Predictions of a model fitted to DFT

As2S3 (space group P21/c); ML-r²SCAN and r²SCAN+rVV10; electronic contribution to the dielectric constant 6.9
CaSr2O4 (space group R-3m, No. 166); ML-HSE; electronic contribution to the dielectric constant 3.2